Surrogate-model predictions for materials that may not exist (not first-principles results):

- orthorhombic SrAg5Ge2 (Immm, #71): ML-DFT-r2SCAN total solar absorptance of an opaque surface 39.7 %
- orthorhombic ZrTi2Gd (Cmcm, #63): ML-DFT-r2SCAN total solar absorptance of an opaque surface 41.1 %
- monoclinic CrP2O (Pm, #6): ML-r²SCAN+rVV10 total solar absorptance of an opaque surface 60.0 %
- hexagonal Zr6GeBi2 (P-62m, #189): ML-DFT-r2SCAN total solar absorptance of an opaque surface 44.8 %